Rough figures, taken from calculations and perturbed at random.

If approximate DFT-r2SCAN is used for a fluorine–lanthanum defect pair (FO–LaHf) in polar orthorhombic hafnium oxide (#29), the resulting lowest total energy found for defects 4.75 Å apart minus that of the nearest pair in the 0 charge state is 0.24 eV.
The approximate DFT-HSE06 prediction for the migration energy for two-dimensional diffusion in the (0 0 1) plane of nitrogen hopping between interstitial positions in 4H-silicon carbide (net charge 0, unpaired electrons: 1) is 2.76 eV.
In the case of an Ag contact on β-Ga2O3 (001) (remark: this method failed its lab check), the p-type SBH from approximate r²SCAN with HSE06 band edges is about 3.27 eV.
As for a film of rhombohedral Ni3Se2 (10-11) on rhombohedral InF3 (11-20) (remark: this method failed a lab check: a barrier's change between two metals on one substrate), the n-type SBH with approximate r²SCAN+rVV10 with HSE06 band edges comes out at -0.03 eV.
For reference, the approximate r²SCAN+rVV10 with HSE06 band edges p-type SBH for a film of tetragonal Sn (110) on α-SeO2 (100) (remark: this method failed a lab check: a barrier's change between two metals on one substrate) is about 3.4 eV.
For the transition level ε(+/0) measured from the VBM for a substitutional silicon impurity at the boron site (SiB) in h-boron nitride (#194), the approximate PBE0 value is 4.0 eV.
Turning to the Si/Si0.75Ge0.25(001) heterostructure with Zn replacing an interfacial Ge or Si atom (1.66×10¹⁴ atoms/cm²) (remark: the alloy is an ordered stand-in), the approximate DFT-HSE06 dopant energy on the Si lattice site in the second Si0.75Ge0.25 atomic layer from the interface, relative to the primary interface site amounts to about 0.04 eV.
